Neural-network predictions for materials that may not exist:

With ML-r2SCAN+rVV10, we obtain for the (110) surface of Rh2MgNi (space group Fm-3m, no. 225) a work function of 4.50 eV. With ML-r2SCAN+rVV10 with HSE06 band edges, we obtain for Pt(001) deposited on LaAlO3(10−14) an electron barrier of 2.37 eV.